Estimates, from a fitted model

compound | ML-estimated average volume per atom [Å^3]
NaSi2SeH6PO3: 14.03
O$_2$RbS$_2$Tc: 23.4
SeAg14ClO5F7 (P21/c): 15.64
Cu$_2$Dy$_2$O$_5$: 13.18
BrC$_6$CdCl$_6$NO$_3$: 21.3
V3BO9: 12.97
RbSeNO3F4: 15.57
Cl$_3$GaO$_9$: 14.46
SrZrCl6: 29.5
Ba$_{0.25}$Rb$_{0.75}$GdAuSe$_3$: 27.5
CsSbHO3F: 16.12
Br$_6$ClGa$_7$N$_5$Zn: 20.7
Rb2Ag14Pr3O14 (Immm): 16.60
GeH$_{20}$C$_6$N$_4$: 8.83
Zr$_2$H$_{12}$C$_4$Cl$_2$O: 11.33
Ca4TaAlO8: 12.37
C$_7$H$_6$CrFO$_2$: 10.70
Ce$_{0.58}$Sm$_{0.42}$Co$_3$B$_2$: 11.34
Rb2NbAgTe4: 37.7
CsF$_7$Na$_2$Si: 14.88
C$_5$N$_{10}$Nd$_2$Ni$_2$Zr$_4$: 12.83
As$_2$Ba$_2$O$_9$V: 15.44
CuPtZn$_2$: 13.57
Sr2C(NF)2: 16.67
As$_3$SeSr: 25.8
Ti3CrFe6Cl27: 24.3
F$_7$MnNa$_3$: 12.71
GeLuNi: 16.75
LiPH21N7O3 (P-1): 8.28
EuFeGe (P4/nmm, #129): 21.1
CsHS$_5$N$_4$C$_3$: 18.64
As$_2$CuEu: 20.4